Estimates, from a fitted model

Each compound, then its ML-estimated atomic volume Ω [Å³]
Mn0.65Zn0.35O: 11.18
BiV4HO12: 12.75
Ta2Pr: 22.6
C6Na3OCl3 [P21/c]: 17.21
Ta6Cd3N8O6 [P-3]: 12.43
C2CuO6Rb2 [P21/c]: 15.28
Sb9AuF9: 20.9
RbCSeO3F3: 16.08